According to ML-DFT-r2SCAN, a RuGa/ZnO(10-10) Schottky contact has an interfacial energy σ of 1.27 J/m2.
At the ML-DFT-r2SCAN level, Ta64SnSi63 [Pm-3m] shows an enthalpy of formation of -0.43 eV/atom.
According to ML-r²SCAN+rVV10, LuZn2AgTeSe3 [R3m, #160] has a direction-averaged phonon thermal conductivity of the isotopically pure crystal at 300 K from the Boltzmann transport equation with r2SCAN of 1.82 W/(m·K).
According to ML-DFT-r2SCAN, Mg2Tl4Fe3Si6Au [R3m] has an estimated E_gap of 0.00 eV.
At the ML-DFT-HSE06 level, a vanadium substitutional on Ga in ordered Ga0.75Al0.25As [P-43m, #215] (remark: further charges may be stable) shows a (0/-) level relative to the valence band maximum of 1.31 eV.
According to ML-r²SCAN+rVV10, a (10-12) slab of Zr2CSe [P6_3/mmc, #194] has a WF of 3.18 eV.
According to ML-r²SCAN+rVV10, BaMg2As2(0001) [P-3m1]/CaSnO3(001) [Pnma] (remark: this method failed a lab check) has an ideal work of separation of 1.41 J/m2.
According to ML-r²SCAN+U+rVV10, CrMgF8 (chromium magnesium fluoride) [P2_1/c, #14] has an enthalpy of formation of -2.53 eV/atom.